Surrogate-model predictions

Crystal & Symmetry & System & Method & Pair binding energy (As$_{O}$ (q = -1) + N$_{i}$ (q = +1) -> (As$_{O}$–N$_{i}$) (q = 0), energy released on pairing) [eV] \\
\hline
monoclinic hafnium(IV) oxide & No. 14 & substitutional As on the O site adjacent to the N interstitial & surrogate hybrid DFT (HSE06) & 1.73 \\